Estimates from a network trained on simulations for possibly hypothetical materials (not first-principles results).

We ran ML-DFT (PBEsol) on a neutral N vacancy (V_N) in ThCeCN (#123) (N-rich growth conditions) and found that its E_form is 3.49 eV. When a neutral Ni vacancy (V_Ni) in NiBa2O4 (#139) (Ni-rich growth conditions) is calculated with ML-r2SCAN+U, the E_form is 3.97 eV. We ran ML-r2SCAN meta-GGA on a neutral Se vacancy (V_Se) in Cs2TeSe4 (#12) (Se-rich growth conditions) and found that its E_form is 0.65 eV. When a neutral B vacancy (V_B) in Fe3B2 (#127) (B-rich growth conditions) is calculated with ML-DFT (PBEsol), the E_form is 1.28 eV. When a neutral O vacancy (V_O) in RuNaO4 (#88) (O-rich growth conditions) is calculated with ML-r2SCAN meta-GGA, the E_form is 0.96 eV. When a neutral Cd vacancy (V_Cd) in ZnCdCa2S4 (#121) (Cd-rich growth conditions) is calculated with ML-r2SCAN meta-GGA, the E_form is 4.08 eV. When a neutral In vacancy (V_In) in shandite-type In2Co3S2 (In-rich growth conditions) is calculated with ML-r2SCAN meta-GGA, the E_form is 2.14 eV. We ran ML-r2SCAN meta-GGA on a neutral O vacancy (V_O) in CoSnO3 (#148) (O-rich growth conditions) and found that its E_form is 4.02 eV.